Estimated by a model fitted to DFT

When diffusion of interstitial Ta in aluminium oxide (space group C2/m, monoclinic) (θ-phase, q = +4) is calculated with surrogate HSE06, the migration barrier is 1.9 eV.